Task: estimate the ML-r2SCAN result for CaTi4S8 (space group C2/m) (remark: without LO-TO splitting).
Answer: top optical phonon 379 cm-1

Q: What does ML-G0W0 with spin-orbit coupling give for Zn2Al2O5 (space group P21)?
A: The estimated band gap is 5.5 eV.

Task: estimate the ML-HSE06 with spin–orbit coupling result for the Sn₀.₁₂₅Ge₀.₈₇₅/Ge₀.₀₃₁₂₅Si₀.₉₆₈₇₅ interface on Si(001) (remark: this method failed a lab check).
Answer: hole barrier from the first layer into the second 1.3 eV

Task: estimate the ML-HSE06 with spin–orbit coupling result for the Ge₀.₈₇₅Si₀.₁₂₅/GaAs interface on Ge(110) (remark: this method failed a lab check).
Answer: hole barrier from the first layer into the second 0.5 eV